La6 P2 Sn1 Te3 in C2/m, #12 | ML-HSE06 | estimated band gap: 0.00 eV
S4 Sc1 Y4 in Cmc21, #36 | ML-r2SCAN+rVV10 | mean linear CTE at 300 K: 10.1 ×10⁻⁶ K⁻¹
Mg2 O1 Sc6 in Fm-3m, #225 | ML-r2SCAN | E_f: -0.71 eV/atom
Cu1 Ga1 Li1 in P63/mmc, #194 | ML-r2SCAN | E_f: -0.22 eV/atom
Ca1 O4 Sr1 Ti1 in P4/nmm, #129 | ML-r2SCAN+rVV10 | hole effective mass m_p*: 2.40 m_e
Nb in Ti at 750 K | ML-r2SCAN | free energy of solute segregation to grain boundaries: -0.25 eV
Cs1 Ga1 P2 in P21, #4, magnesium substitutional on gallium (Mg_Ga), growth conditions most conducive to defect formation | ML-r2SCAN+rVV10 with HSE06 band edges (remark: further charges may be stable) | midgap formation energy: 0.42 eV
Cu3 Pb4 in C2/m, #12 | ML-r2SCAN | resistivity ρ at 300 K: 22.7 μΩ cm
In0.3125Ga0.6875As0.375Sb0.625/Al0.625Ga0.375As0.1875Sb0.8125 on InP(001) | ML-HSE06 + SOC (remark: this method failed a lab check) | CBO (Al0.625Ga0.375As0.1875Sb0.8125 − In0.3125Ga0.6875As0.375Sb0.625): 0.53 eV
Bi9 Ca10 Eu5 in P63/mcm, #193 | ML-r2SCAN | Drude plasma frequency: 0.34 eV
HfZrAuC in R3m | ML-HSE06 | estimated band gap: 0.00 eV
Be3 Po1 Se2 in C2/m, #12 | ML-HSE06 | estimated band gap: 2.33 eV
Ge2 Se6 Zn1(30-1) surface in C2/c, #15 | ML-r2SCAN+rVV10 | γ_surf: 0.30 J/m2
interface between ScCu2Ga and GaN(10-10) | ML-r2SCAN with HSE06 band edges (remark: this method failed a lab check) | Φ_Bn: 0.75 eV
Si2P4Se7S2 in Pna21 | ML-r2SCAN | G: 6.5 GPa
Ba3MgPtO6 in R-3c | ML-r2SCAN | estimated band gap: 3.07 eV
SnSe2 in P-3m1, Ga on Se's site | ML-HSE06 (remark: further charges may be stable) | (+/0) thermodynamic transition level above the valence band edge: 1.15 eV
amorphous SiO2/HfO2 interface modified by an oxide layer of 75 at.% Ga and 25 at.% Tl on a cation basis | ML-r2SCAN (remark: a learned potential made the glass; this method failed a lab check; the HfO2 is largely crystalline) | ΔV_T: -0.350 V
amorphous Se-Ge-As (22 at.% Ge and 16 at.% As, balance Se) | ML-r2SCAN with HSE06's shift (remark: a learned potential made the glass; this method failed a lab check) | estimated Tauc bandgap E_g: 1.61 eV
SrSi4O9 in P-43m | ML-HSE06 | electronic dielectric constant: 2.59
amorphous hafnium lanthanum magnesium oxide (La/(Hf+La+Mg) = 0.16, Mg/(Hf+La+Mg) = 0.11) | ML-r2SCAN+rVV10 (remark: a learned potential made the glass) | energy of formation: -3.69 eV/atom
Mg2NbAl6Fe10B5 in R-3m | ML-r2SCAN | estimated band gap: 0.00 eV
O7 Sb2 Ti1 in Ima2, #46 | ML-HSE06 | estimated band gap: 3.48 eV
Au(111) in contact with LaScO3(010) | ML-r2SCAN+rVV10 (remark: this method failed a lab check) | work of separation: 1.03 J/m2
Ho7UAu4 in P-1, (01-1) surface | ML-r2SCAN | vacuum work function: 3.19 eV
Tl2ThF6 in P-62m, F and Th on each other's sites, charge: 0 | ML-r2SCAN | defect formation energy E_form of a closely spaced antisite pair: 6.44 eV
1L-Bi2Se3 in contact with Al(110) | ML-r2SCAN+rVV10 with HSE06 band edges (remark: this method failed a lab check) | Φ_Bn: -0.85 eV
Sr2SnTe3 in I4/mmm | ML-r2SCAN | electronic dielectric permittivity ε_el (r2SCAN meta-GGA): 11.9
Ba2 H6 Ru1 in Fm-3m, #225, neutral barium vacancy defect (Vac_Ba), Ba-rich limit | ML-r2SCAN | formation energy: 4.68 eV
1L-BiOI in contact with Ti3C2Cl2 | ML-r2SCAN+rVV10 with HSE06 band edges (remark: this method failed a lab check) | Φ_Bn: -0.11 eV
β-Al0.25In0.5Ga1.25O3–β-Ga2O3 heterointerface on β-AlIn0.5Ga0.5O3(010) | an ML model of a dielectric-dependent hybrid + SOC (remark: this method failed a lab check) | VBO (β-Al0.25In0.5Ga1.25O3 − β-Ga2O3): 0.11 eV
K6Na2MnMo6O24·12H2O in R-3m, #166 | ML-r2SCAN+U+rVV10 | bulk elastic modulus: 31.2 GPa